## YGe₂ (Fd-3m)
ML-r²SCAN results
single-crystal elastic constant C12: 63 GPa

## K₂MgH₄ (001) deposited on indium antimonide (111)A
ML-r²SCAN+rVV10 with HSE06 band edges results
conduction band lineup (film measured from the substrate): 2.2 eV

## Sn₂CuPdBa (I-4m2)
ML-r²SCAN results
position of the lowest plasmon resonance: 11 eV

## Ca2C2S6 (C2/m)
ML-r²SCAN+rVV10 shifted to the HSE06 gap results
index of refraction at 589 nm: 2.3